Machine-learning estimates, not calculations

Within ML-estimated HSE06, substitutional Li on the Hf site and Li occupying one Hf site side by side in polar orthorhombic HfO2 is found to have a neutral binding energy of 1.64 eV.
Within surrogate HSE06, Mg on Al's site next to Na on Al's site in corundum (Al2O3) (remark: shallow levels aren't counted) is found to have a thermodynamic -2/-3 level above the valence band of 2.37 eV.
The Pd_N–V_N complex in TiN (rock-salt) was studied in estimated r2SCAN, where its activation energy for migration equals 3.38 eV.
A single Ag atom replacing C paired with Al substituting for C at nearest-neighbour distance in C (Fd-3m) was studied in ML-predicted HSE06, where its equilibrium binding energy at the valence band's top equals 5.03 eV.